1. amorphous SiO2/HfO2 with an oxide layer of 75% Ta and 25% Hg: ML-r²SCAN (remark: a learned potential made the glass; this method failed a lab check; the HfO2 is largely crystalline) threshold voltage shift -0.520 V